Estimates for ideal, clean interfaces

Ta4AlC3 (0001) (P63/mmc)/Ag (111) (Fm-3m) stack / surrogate r2SCAN+rVV10 / work of separation per unit area: 3.18 J/m²
TiIr3 (110) (Pm-3m)/SnS (100) (Pnma) stack / surrogate r2SCAN+rVV10 (remark: this method failed a lab check: work of separation) / work of separation per unit area: 2.67 J/m²
CaF2 (111) (Fm-3m)/ZnSe (111)A (F-43m) stack / surrogate r2SCAN+rVV10 / work of separation per unit area: 0.73 J/m²
Mg (0001) on rhombohedral perovskite-type LaAlO3 (10−10) / surrogate r2SCAN+rVV10 (remark: this method failed a lab check: a work of adhesion's change between two substrates) / interface separation energy: 0.93 J/m²
InTe (111) (Fm-3m)/AgGaTe2 (101) (I-42d) stack / surrogate r2SCAN+rVV10 (remark: this method failed a lab check: work of separation) / work of separation per unit area: 0.6 J/m²
I41md NbAs(001) on P63/mmc Ta4AlC3(0001) / surrogate r2SCAN+rVV10 / work of separation per unit area: 4.53 J/m²
Ru (0001) (P63/mmc)/Si (100) (Fd-3m) stack / surrogate r2SCAN+rVV10 (remark: this method failed a lab check: work of separation) / work of separation per unit area: 3.64 J/m²
Bi (0001) on rock salt-type KBr (110) / surrogate r2SCAN+rVV10 (remark: this method failed a lab check: a work of adhesion's change between two substrates) / interface separation energy: 0.25 J/m²
Ta2Si (112) (I4/mcm)/SmRh (111) (Pm-3m) stack / surrogate r2SCAN+rVV10 / work of separation per unit area: 4.21 J/m²
ScTe (10-10) (P63/mmc)/Be (0001) (P63/mmc) stack / surrogate r2SCAN+rVV10 / work of separation per unit area: 0.88 J/m²
P63/mmc Ti3SiC2(0001) on I-42m V3S(101) / surrogate r2SCAN+rVV10 / work of separation per unit area: 3.73 J/m²
CuInSe2 (110) (I-42d)/InSe (0001) (P-6m2) stack / surrogate r2SCAN+rVV10 / work of separation per unit area: 0.18 J/m²
NbAs (101) (I41md)/KErTe2 (11-20) (R-3m) stack / surrogate r2SCAN+rVV10 (remark: this method failed a lab check: work of separation) / work of separation per unit area: 1.25 J/m²
P-6m2 WN(0001) on R-3c AlF3(0001) / surrogate r2SCAN+rVV10 (remark: this method failed a lab check: work of separation) / work of separation per unit area: 1.19 J/m²
IrO2 (110) (P42/mnm)/KLaTe2 (01-12) (R-3m) stack / surrogate r2SCAN+rVV10 (remark: this method failed a lab check: work of separation) / work of separation per unit area: 1.87 J/m²
Zr2Si (211) (I4/mcm)/TiN (100) (Fm-3m) stack / surrogate r2SCAN+rVV10 / work of separation per unit area: 2.34 J/m²
Ba (110) on ZrO2 (−111) (baddeleyite type) / surrogate r2SCAN+rVV10 (remark: this method failed a lab check: a work of adhesion's change between two substrates) / interface separation energy: 0.97 J/m²
P-3c1 Mg4Nb2O9(0001) on Fm-3m LiCl(100) / surrogate r2SCAN+rVV10 / work of separation per unit area: 0.65 J/m²
Sn (110) (I41/amd)/SrMg2As2 (10-11) (P-3m1) stack / surrogate r2SCAN+rVV10 (remark: this method failed a lab check: work of separation) / work of separation per unit area: 0.68 J/m²
Pd7Se4 (010) (P21212)/Cr3C2 (001) (Pnma) stack / surrogate r2SCAN+rVV10 / work of separation per unit area: 3.28 J/m²
ZrB12 (111) (Fm-3m)/V2AlC (0001) (P63/mmc) stack / surrogate r2SCAN+rVV10 / work of separation per unit area: 7.87 J/m²
Ti2GaC (0001) (P63/mmc)/Y6WO12 (10-11) (R-3) stack / surrogate r2SCAN+rVV10 (remark: this method failed a lab check: work of separation) / work of separation per unit area: 2.39 J/m²
Pnma Ru4Si3(001) on Fm-3m MgSe(100) / surrogate r2SCAN+rVV10 (remark: this method failed a lab check: work of separation) / work of separation per unit area: 1.12 J/m²
SrSn (111) (Cmcm)/Nb2AlC (0001) (P63/mmc) stack / surrogate r2SCAN+rVV10 / work of separation per unit area: 2.46 J/m²